Rough figures, taken from calculations and perturbed at random.

The approximate HSE06 binding energy (positive if they attract) (between neutral defects) for a B–C defect pair (B_Ge–C_Ge) in Ge is about 0.00 eV.
Within the approximate HSE06 approximation, the binding energy (positive if they attract) (between neutral defects) for a B–H defect pair (B_N–Hᵢ) in h-BN takes the value about 2.45 eV.
With the approximate HSE06 functional, the binding energy (positive if they attract) (between neutral defects) for a Sb–F defect pair (Sb_Si–Fᵢ) in zinc-blende SiGe (alloy with ordered site occupancy) (remark: F_i can rearrange into a lower defect) works out to about 1.76 eV.
Going by approximate HSE06, the binding energy (positive if they attract) (between neutral defects) for a P–S defect pair (P_N–S_N) in gallium nitride GaN should be about -0.3 eV.
Within the approximate HSE06 approximation, the binding energy (positive if they attract) (between neutral defects) for Mg on C's site next to Si on C's site in C (Fd-3m) takes the value about 2.3 eV.
This section concerns a Ca–Hf defect pair (Ca_Al–Hf_Al) in alpha-Al₂O₃, whose binding energy (positive if they attract) (between neutral defects) in approximate HSE06 is 6.7 eV.
Estimated binding energy (positive if they attract) (between neutral defects) for Mg on Hf's site next to N on O's site in monoclinic HfO2 (P21/c) (approximate HSE06): 2.74 eV.
Question: For C on P's site next to S on P's site in zinc-blende InP (F-43m), what is the binding energy (positive if they attract) (between neutral defects) in approximate HSE06? Answer: 1.80 eV.
Approximate HSE06 binding energy (positive if they attract) (between neutral defects) for a Cl–N defect pair (Cl_Se–N_Se) in 2H-WSe₂: about 1.5 eV.
Within the approximate HSE06 approximation, the binding energy (positive if they attract) (between neutral defects) for Sr on Hf's site next to Y on Hf's site in monoclinic HfO2 (P21/c) (remark: the host may rearrange around Sr_Hf–Y_Hf(0); the host may rearrange around Sr_Hf(0)) takes the value about 1.09 eV.
Applied to C on N's site next to a vacancy of N in Si2N2O (Cmc21) (remark: C_N–v_N(0) can rearrange into a lower defect; C_N–v_N can rearrange into a lower defect; v_N(0) can rearrange into a lower defect; v_N can rearrange into a lower defect), approximate HSE06 gives the binding energy (positive if they attract) (between neutral defects) as 1.46 eV.
Result for a F–Sr defect pair (F_O–Sr_La) in rhombohedral LaAlO₃, approximate HSE06 level, binding energy (positive if they attract) (between neutral defects): about 6.2 eV.
[approximate HSE06] The binding energy (positive if they attract) (between neutral defects) for a N–H defect pair (N_O–Hᵢ) in alpha-quartz GeO₂ (P3₁21) is about 4.54 eV.
The entry for an Al–In defect pair (Al_Sn–In_Sn) in cassiterite (SnO₂) records the approximate HSE06 binding energy (positive if they attract) (between neutral defects) as about 0.9 eV.
In this work, the binding energy (positive if they attract) (between neutral defects) for Se on P's site next to Se on P's site in zinc-blende InP (F-43m) at the approximate HSE06 level is -0.55 eV.
